Predictions of a model fitted to DFT for real and hypothetical materials:

Compound & Theory & Remark & ΔE$_{v}$ (β-Al$_{0.75}$Ga$_{1.25}$O$_{3}$ relative to β-Al$_{0.75}$In$_{0.25}$GaO$_{3}$) [eV] \\
\hline
β-(Al$_{0.375}$Ga$_{0.625}$)$_{2}$O$_{3}$/β-Al$_{0.75}$In$_{0.25}$GaO$_{3}$ heterojunction, pseudomorphic on β-AlIn$_{0.5}$Ga$_{0.5}$O$_{3}$(010) & an ML model of a dielectric-dependent hybrid with spin–orbit coupling & this method failed a lab check & 0.02 \\